| formula | symmetry | case | method | result |
|---|---|---|---|---|
| In$_{2}$SrGe$_{2}$O$_{8}$ | No. 12 | - | ML-DFT (r2SCAN) | vibrational Helmholtz energy A$_{vib}$ at 50 K 66.2 meV/atom |
| AlNi$_{3}$Mg$_{4}$ | No. 139 | - | ML-DFT (r2SCAN) | hyperbolic bandwidth 0.000 eV |
| MgBON | No. 14 | calculated at 300 K | ML-DFT (r2SCAN) | median heat-carrier MFP 41 nm |
| Co$_{2}$V$_{4}$Be$_{3}$ScSi$_{4}$ | No. 8 | - | ML-DFT (r2SCAN) | imaginary dielectric function ε$_{2}$ (interband only) at 2 eV 24.1 |
| YAg2Zn2 | Pc | - | ML-DFT (r2SCAN) | stiffness coefficient c$_{12}$ 71 GPa |
| Al$_{2}$GeO$_{5}$ | No. 2 | calculated at 300 K | ML-DFT (r2SCAN) | isochoric heat capacity Cv 2.81 MJ/(m³ K) |
| IrMn | No. 123 | - | ML-DFT (r2SCAN) | vibrational Helmholtz energy A$_{vib}$ at 100 K 30.1 meV/atom |
| PtI2F8 | P-1 | at 300 K | ML-r2SCAN+rVV10 | thermal diffusivity α (lattice only) 0.49 mm²/s |
| Ag3Cl2F3 | Cm | - | ML-DFT (r2SCAN) | imaginary dielectric function ε$_{2}$ (interband only) at 1.25 eV 4.28 |
| Cu$_{4}$Mn$_{2}$Mg$_{3}$Se$_{2}$S$_{12}$ | No. 165 | - | ML-DFT (r2SCAN) | centroid of the phonon DOS 207 cm⁻¹ |
| Y$_{6}$Ba$_{6}$Si$_{3}$B$_{4}$As$_{3}$ | No. 11 | - | ML-DFT (r2SCAN) | Debye characteristic temperature 258 K |
| SnRu$_{8}$Pd$_{2}$ | No. 51 | - | ML-DFT (r2SCAN) | absorption cross section per particle volume (C$_{abs}$/V) for a small sphere immersed in water, 700 to 1350 nm 2.08 μm²/μm³ |
| Y3VPt12 | P4/mmm | - | ML-DFT (r2SCAN) | maximum integrated spin magnetization within an atomic sphere 1.44 Bohr magnetons |
| Ba2Mg2As2O | C2/m | at 300 K | ML-DFT (r2SCAN) | cutoff frequency for 50% of the phonon heat transport 42.7 cm⁻¹ |
| P42/mnm TiO2(100) on Fd-3m LaNi2(100) | - | - | ML-r2SCAN+rVV10 | minimum distance across the interface d$_{min}$ 1.95 angstrom |
| Al$_{3}$AgP$_{2}$Te$_{2}$ | No. 156 | - | ML-r2SCAN+SOC | r2SCAN gap with SOC 0.62 eV |